Machine-learning estimates, not calculations

ML-estimated r2SCAN+rVV10 run on Au (100) on KO (010) (remark: this method failed a lab check: work of separation) finished: work of separation = 0.7 J/m²
ML-estimated r2SCAN+rVV10 run on Cu2SnS3 (010) on CuInS2 (110) finished: work of separation = 1.3 J/m²
ML-estimated r2SCAN+rVV10 run on NiMnSb (100) on InGaAs2 (100) [zincblende (110)] (remark: this method failed a lab check: work of separation) finished: work of separation = 1.9 J/m²
ML-estimated r2SCAN+rVV10 run on 1T'-MoTe2 (001) on Pb (110) finished: work of separation = 0.6 J/m²
ML-estimated r2SCAN+rVV10 run on PtSi (011) on Zr3O (10-11) finished: work of separation = 3.5 J/m²
ML-estimated r2SCAN+rVV10 run on PbBr2 (001) on Zn3Mo2O9 (001) finished: work of separation = 0.4 J/m²
ML-estimated r2SCAN+rVV10 run on Pm-3m Ti3InN(100) on Fm-3m Li3Sb(100) (remark: this method failed a lab check: work of separation) finished: work of separation = 1.5 J/m²
ML-estimated r2SCAN+rVV10 run on Pr (0001) on Pd3Sn (111) finished: work of separation = 2.9 J/m²
ML-estimated r2SCAN+rVV10 run on TaB2 (10-12) on Ti3B4 (001) finished: work of separation = 4.8 J/m²
ML-estimated r2SCAN+rVV10 run on TiAl(101) on MgTiO3(10−14) (ilmenite structure) (remark: this method failed a lab check: a work of adhesion's change between two substrates) finished: work of separation = 1.7 J/m²
ML-estimated r2SCAN+rVV10 run on Ti3B4 (001) on PtGe (001) finished: work of separation = 3.5 J/m²
ML-estimated r2SCAN+rVV10 run on AgMg (110) coating on AlN (10−10) (remark: this method failed its lab check) finished: work of separation = 1.8 J/m²
ML-estimated r2SCAN+rVV10 run on GdVO4 (100) on SnF3 (111) finished: work of separation = 0.5 J/m²
ML-estimated r2SCAN+rVV10 run on Te (10-10) on YPO4 (100) finished: work of separation = 0.3 J/m²
ML-estimated r2SCAN+rVV10 run on Fm-3m HfN(100) on Pm-3m RbCaF3(100) (remark: this method failed a lab check: work of separation) finished: work of separation = 1.5 J/m²
ML-estimated r2SCAN+rVV10 run on Pm-3m NiAl(110) on F-43m InAs(110) (remark: this method failed a lab check: work of separation) finished: work of separation = 1.3 J/m²
ML-estimated r2SCAN+rVV10 run on RhSi (100) on LaCd (110) finished: work of separation = 2.6 J/m²
ML-estimated r2SCAN+rVV10 run on hexagonal C (0001) on monoclinic BiVO4 (11-1) (remark: this method failed a lab check: work of separation) finished: work of separation = 0.3 J/m²
ML-estimated r2SCAN+rVV10 run on Ru (0001) coating on MgAl2O4 (001) (remark: this method failed a lab check: a work of adhesion's change between two substrates) finished: work of separation = 1 J/m²
ML-estimated r2SCAN+rVV10 run on Sr (111) coating on MoB (112) (remark: this method has passed no lab check, and failed one on pairs that react) finished: work of separation = 2.2 J/m²
ML-estimated r2SCAN+rVV10 run on Nb3Pt (110) on RbO (011) (remark: this method failed a lab check: work of separation) finished: work of separation = 0.7 J/m²
ML-estimated r2SCAN+rVV10 run on Pm-3m TmIn3(110) on Fm-3m Mg2Si(110) (remark: this method failed a lab check: work of separation) finished: work of separation = 1.7 J/m²
ML-estimated r2SCAN+rVV10 run on Tb (10-10) on BaCl2 (001) (remark: this method failed a lab check: work of separation) finished: work of separation = 0.5 J/m²
ML-estimated r2SCAN+rVV10 run on HfC (100) on Rb2TeCl6 (100) (remark: this method failed a lab check: work of separation) finished: work of separation = 0.3 J/m²